Predictions of a model fitted to DFT for possibly hypothetical materials (not first-principles results):

When LaScAl2Sn2 (P3m1) is calculated with ML-r²SCAN, the reflectance (550 nm) is 51 %.